A fitted model's guesses for materials that may not exist (not first-principles results):

We ran ML-r²SCAN on Ba2LaO5 (C2/c, No. 15) and found that its hole effective mass is 4 mₑ.
When Na2FeBrCl3 (Pbam, No. 55) is calculated with ML-r2SCAN+U, the hole effective mass is 14 mₑ.
We ran ML-r2SCAN+rVV10 on CeAgTeSe (R-3m, No. 166) and found that its hole effective mass is 8 mₑ.
When Ca9O2Br14 (P-3, No. 147) is calculated with ML-r²SCAN, the hole effective mass is 8 mₑ.
When K3LiCe2Se6 (Aem2) is calculated with ML-r2SCAN+rVV10, the hole effective mass is 3 mₑ.
When Ba6Mg6Fe5Au3O26 (R3, No. 146) is calculated with ML-r2SCAN+U, the hole effective mass is 7 mₑ.
When Ca5Ho8Mn4O21 (I4/m, No. 87) is calculated with ML-r2SCAN+U, the hole effective mass is 19 mₑ.
We ran ML-r2SCAN+rVV10 on Cu2InBSe4 (I-4, No. 82) and found that its hole effective mass is 0.9 mₑ.
When PbPaVO5 (P-1) is calculated with ML-r²SCAN, the hole effective mass is 5 mₑ.
When CaCu(MnO4)2 (Cmcm, No. 63) is calculated with ML-r2SCAN+U, the hole effective mass is 4 mₑ.
When Rb2K2Cd3O5 (I4_1/amd, No. 141) is calculated with ML-r²SCAN, the hole effective mass is 4 mₑ.
We ran ML-r2SCAN+rVV10 on CsTlGeF2Cl2 (I4mm, No. 107) and found that its hole effective mass is 0.5 mₑ.
We ran ML-r2SCAN+rVV10 on TeS2 (P21) and found that its hole effective mass is 0.8 mₑ.
When Bi5Se4O8 (P-1, No. 2) is calculated with ML-r2SCAN+U, the hole effective mass is 1.6 mₑ.
When K3Np(PO4)2 (P2_1/m, No. 11) is calculated with ML-r2SCAN+U, the hole effective mass is 38 mₑ.
When Y3AlSe6 (Cmc2_1, No. 36) is calculated with ML-r2SCAN+rVV10, the hole effective mass is 0.8 mₑ.
When ZnP3H4C3O2F4 (P-1, No. 2) is calculated with ML-r2SCAN+rVV10, the hole effective mass is 4 mₑ.
When Na2CeCuF8 (P-1, No. 2) is calculated with ML-r²SCAN, the hole effective mass is 16 mₑ.
We ran ML-r2SCAN+U on CaMn2O4 (Fddd, No. 70) and found that its hole effective mass is 3 mₑ.
When Sc2GaAg4BSe8 (Pbcm, No. 57) is calculated with ML-r2SCAN+rVV10, the hole effective mass is 0.9 mₑ.
When BiSc(PO4)2 (P-1, No. 2) is calculated with ML-r²SCAN, the hole effective mass is 3 mₑ.
When Mg4Nd2Hg3Se10 (Pmn2_1, No. 31) is calculated with ML-r2SCAN+rVV10, the hole effective mass is 1.0 mₑ.
We ran ML-r2SCAN+U on Bi6FeZr4O18 (Fmm2, No. 42) and found that its hole effective mass is 18 mₑ.
When Tl3(B12H12)Cl (R-3m, No. 166) is calculated with ML-r²SCAN, the hole effective mass is 1.7 mₑ.
When BiFe2TaO8 (Cmmm, No. 65) is calculated with ML-r²SCAN, the hole effective mass is 1.7 mₑ.
When Ag2MgSnTe4 (I-4) is calculated with ML-r²SCAN, the hole effective mass is 0.6 mₑ.
We ran ML-r²SCAN on NaAgTiF6 (P312, No. 149) and found that its hole effective mass is 18 mₑ.
We ran ML-r2SCAN+U on CuFeV4O12 (C2, No. 5) and found that its hole effective mass is 19 mₑ.
We ran ML-HSE06 with spin-orbit coupling where it matters, averaged at 300 K on Ca3As2 (calcium arsenide) (Ia-3, No. 206) and found that its avg. mh* at the HSE06 level is 4 mₑ.
When C6H4Cu2O4S2 (P2_1/c, No. 14) is calculated with ML-r2SCAN+rVV10, the hole effective mass is 4 mₑ.
When K5IO6 (Pc, No. 7) is calculated with ML-r²SCAN, the hole effective mass is 20 mₑ.
When Al3(LiO4)2(O2)4 (P2_1/m, No. 11) is calculated with ML-r2SCAN+U, the hole effective mass is 7 mₑ.